{"formula": "Pt3Sn(111) on MoB2(10−14) (rhombohedral MoB2 structure)", "xc": "ML-r2SCAN+rVV10", "remark": "this method failed a lab check", "interfacial work of separation [J/m^2]": 3.27}
{"formula": "CuAl2Sn2P5", "sg": "Pm", "xc": "ML-r2SCAN+rVV10", "κL (avg., isotopically pure, 300 K, r2SCAN-BTE) [W/mK]": 17.3}
{"formula": "NdNbO4", "sg": "C2/c", "xc": "ML-HSE06", "remark": "4f levels left out", "estimated band gap [eV]": 5.29}
{"formula": "KSrLaV2O8", "sg": "R3m", "case": "neutral La vacancy, La-rich", "xc": "ML-r2SCAN", "energy of formation [eV]": 14.53}
{"formula": "AlF3(0001)/PtSi(101) interface", "xc": "ML-r2SCAN+rVV10", "remark": "this method failed a lab check", "interfacial work of separation [J/m^2]": 0.92}
{"formula": "Ca8MgAl3Ru2Rh", "sg": "R3m", "xc": "ML-PBEsol+SOC", "intrinsic resistivity at 300 K [micro-ohm cm]": 50}
{"formula": "Ag3NbO4", "sg": "P-43n", "case": "neutral Ag vacancy, Ag-rich", "xc": "ML-r2SCAN", "energy of formation [eV]": 0.52}
{"formula": "a-La0.72Hf0.25Y0.03O1.62", "xc": "ML-r2SCAN", "remark": "a learned potential made the glass", "static relative permittivity": 24.5}
{"formula": "Zn2P2O7", "sg": "C2/m", "case": "substitutional As on the O site", "xc": "ML-r2SCAN with HSE06 band edges", "remark": "further charges may be stable", "(+1/0) defect level above the top of the valence band [eV]": 2.40}
{"formula": "Ba2Cr2SeO7", "sg": "R32", "xc": "ML-HSE06", "ion-clamped dielectric constant": 3.33}
{"formula": "La19Y8N7", "sg": "Cmcm", "case": "La–Y antisite pair, charge: 0", "xc": "ML-r2SCAN", "formation energy of a close antisite pair [eV]": -0.03}
{"formula": "Im-3m Nb(110) on F-43m ZrCoBi(100)", "xc": "ML-r2SCAN+rVV10", "remark": "this method failed a lab check", "interfacial work of separation [J/m^2]": 3.27}
{"formula": "amorphous SiO2/HfO2 with a mixed-oxide dipole layer (75% B, 25% Li)", "xc": "ML-r2SCAN", "remark": "a learned potential made the glass; this method failed a lab check; the HfO2 is largely crystalline", "threshold voltage shift [V]": -0.582}
{"formula": "BaPt2Ge2", "sg": "Cmcm", "xc": "ML-r2SCAN", "ΔHf [eV/atom]": -0.82}
{"formula": "amorphous Co66Fe21Ti13", "xc": "ML-r2SCAN", "remark": "a learned potential made the glass", "mass density (ρ) [g/cm^3]": 8.01}
{"formula": "Mn5CP2", "sg": "Pnma", "case": "C and P on each other's sites, charge: 0", "xc": "ML-r2SCAN", "formation energy of a close antisite pair [eV]": 2.30}
{"formula": "amorphous silicon zirconium oxynitride (Zr/(Si+Zr) = 0.47, N/(N+O) = 0.44)", "xc": "ML-r2SCAN+rVV10", "remark": "a learned potential made the glass", "formation energy per atom [eV/atom]": -2.37}
{"formula": "Be2In9Ag5Se8S10", "sg": "Cc", "case": "S vacancy", "xc": "ML-HSE06", "remark": "further charges may be stable", "(0/−1) defect level above the top of the valence band [eV]": 1.56}
{"formula": "BaRhIr", "sg": "P4/nmm", "xc": "ML-r2SCAN", "estimated band gap [eV]": 0.00}
{"formula": "a-Al0.67Si0.22Sc0.11O1.61", "xc": "ML-r2SCAN", "remark": "a learned potential made the glass", "estimated band gap Eg including band-tail states [eV]": 4.32}
{"formula": "Rb2MnPO4", "sg": "P1", "case": "substitutional Ni on the Mn site", "xc": "an ML model of the study of a defect (r2SCAN, against HSE06's band edges)", "remark": "further charges may be stable", "E_form (mid-gap Fermi level, growth conditions favoring the defect) [eV]": 0.73}
{"formula": "BaCdSnTe4", "sg": "Ama2", "xc": "ML-r2SCAN+rVV10", "K0 [GPa]": 24.1}
{"formula": "amorphous silicon boron oxynitride (B/(Si+B) = 0.17, N/(N+O) = 0.47)", "xc": "ML-r2SCAN+rVV10", "remark": "a learned potential made the glass", "formation energy per atom [eV/atom]": -1.91}
{"formula": "K2TiRh2S6", "sg": "C2/m", "xc": "ML-r2SCAN", "hole effective mass [mₑ]": 1.42}
{"formula": "hexagonal La(0001) on top of tetragonal BaTiO3(210)", "xc": "ML-r2SCAN+rVV10 with HSE06 band edges", "remark": "this method failed a lab check", "barrier height ΦBn [eV]": 0.04}
{"formula": "P63mc PbI2(0001) [4H polytype] on P-4m2 HgCdTe2(100) [zincblende (110)]", "xc": "ML-r2SCAN+rVV10", "remark": "this method failed a lab check", "interfacial work of separation [J/m^2]": 0.15}
{"formula": "Nb2Se(100)/MgSiN2(010) interface", "xc": "ML-r2SCAN+rVV10", "remark": "this method failed a lab check", "interfacial work of separation [J/m^2]": 1.43}
{"formula": "BaMg4Al2O8", "sg": "Pmmm", "xc": "ML-r2SCAN", "ΔHf [eV/atom]": -3.04}
{"formula": "Y2ScZnO(110) surface", "sg": "P4/mmm", "xc": "ML-r2SCAN", "specific surface energy [J/m^2]": 1.33}
{"formula": "Pm-3m YMg(100) on P63/mmc MoSe2(0001)", "xc": "ML-r2SCAN+rVV10", "remark": "this method failed a lab check", "interfacial work of separation [J/m^2]": 1.46}
{"formula": "amorphous Al84La16 oxide", "xc": "an ML model of a learned potential", "mass density (ρ) [g/cm^3]": 3.66}
{"formula": "La4Cd3O4TeSe2S2(112) surface", "sg": "I-4m2", "xc": "ML-r2SCAN", "VBM depth below vacuum [eV]": 4.47}